Surrogate-model predictions

surrogate r2SCAN+rVV10 gives the sinoite-type Si₂N₂O(010)/Li(110) interface (remark: this method failed its lab check) an ideal work of separation (W_sep) of 2.52 J/m².